These calculated values have been blurred a little, so none is exact.

We consider an Al–vacancy defect pair (Al(Zn)–Vac(O)) in monoclinic InGaZnO₄ (IGZO) (P2/m, chemically ordered alloy), for which the approximate HSE06 hybrid DFT pairing energy (neutral pair from neutral constituents, positive if bound) is about -0.4 eV.
For the segregation energy E_seg from the bulk for Sb_Ge at the a-Ti₀.₅₀(Si,Ge)0.50/Si₀.₅Ge₀.₅ contact (plane 4, site 3, 1 Ge + 3 Si neighbours, sample 6), the approximate r2SCAN (VASP, relaxed) value is about -0.47 eV.
Approximate r2SCAN (VASP, relaxed, force limit: 0.01) puts the change in electron Schottky barrier height for P for Si in plane 1 (site 3, with 4 Ti and 2 Si as neighbours) at a contact of amorphous Ti0.50(Si,Ge)0.50 on Si0.5Ge0.5, sample 6 at about 0.13 eV.
Within the approximate r2SCAN meta-GGA approximation, the interface segregation energy with respect to a bulk-like site in GaAs for cadmium substituted for gallium or indium at the interface between In₀.₂₅Ga₀.₇₅As and the GaAs(001) substrate (1.56·10¹⁴ at./cm²) takes the value -0.24 eV.
Within the approximate r2SCAN meta-GGA approximation, the (+4/+3) level relative to the valence band maximum for C on O's site next to interstitial Cu in alpha-Al2O3 (R-3c) (remark: C_O–Cu_i(+4) may not be converged; the host may rearrange around C_O–Cu_i(+3); a level of C_O–Cu_i may be missing) takes the value about 1.20 eV.
Question: For an Al–N defect pair (Al(C)–N(C)) in cubic diamond (carbon), what is the pairing energy (neutral pair from neutral constituents, positive if bound) in approximate HSE06 hybrid DFT? Answer: 5.82 eV.
In this work, the (+5/+3) level relative to the valence band maximum for a Mg–N defect pair (Mg(Hf)–N(O)) in polar orthorhombic hafnium oxide (Pca2₁) (remark: the host may rearrange around Mg_Hf–N_O(+5); Mg_Hf–N_O(+5) may not be converged) at the approximate HSE06 hybrid DFT level is about 0.97 eV.
If you need the pairing energy (neutral pair from neutral constituents, positive if bound) for a P–C defect pair (P(Si)–Cᵢ) in Si (silicon), approximate HSE06 hybrid DFT gives 1.01 eV.
Entry for the Al₀.₃₇₅Ga₀.₆₂₅N/In₀.₁₈₇₅Al₀.₃₇₅Ga₀.₄₃₇₅N heterojunction, coherently strained to (0001)-oriented GaN: approximate HSE06 + SOC conduction-band offset (second layer minus the first layer) = about -0.44 eV.
If you need the pairing energy (neutral pair from neutral constituents, positive if bound) for a Mg–P defect pair (Mg(Si)–P(C)) in 4H-silicon carbide, approximate HSE06 hybrid DFT gives 3.7 eV.
The approximate r2SCAN meta-GGA number for the site energy when replacing germanium in the second atomic layer of Si₀.₇₅Ge₀.₂₅, with the main interface site taken as zero of Bi in place of Ge or Si at the interface of Si0.75Ge0.25 on Si(001) (1.69×10¹⁴ per cm²) (remark: the alloy is an ordered stand-in) is about 0.00 eV.
Density functional theory with approximate HSE06 (VASP, unrelaxed, k points: 2) puts the change in electron Schottky barrier height for P for Si in plane 2 (site 1, with 4 Si as neighbours) at a contact of amorphous Ti0.33Si0.67 on Si, sample 3 at -0.78 eV.
